Output of a DFT surrogate for possibly hypothetical materials:

[ML-r2SCAN+rVV10 with HSE06 band edges] Fd-3m ZrMo2(110) on R-3c Ga2O3(01-12) (remark: this method failed a lab check): Schottky barrier Φ_n = 0.68 eV
[ML-r2SCAN+rVV10] NiIrGe2 (P21): estimated VBM–CBM gap = 0.00 eV
[ML-r2SCAN+rVV10] InSe(0001) (P63/mmc) with a SnO2(100) (P42/mnm) overlayer (remark: this method failed a lab check): W_sep = 0.26 J/m²
[ML-PBEsol] CaPb (Fm-3m): electrical resistivity at 300 K = 24.5 uOhm cm